Estimates for ideal, clean interfaces

* V5Si3(110) with an YB2(11-20) overlayer: ML-estimated r²SCAN+rVV10 interface separation energy 3.5 J/m²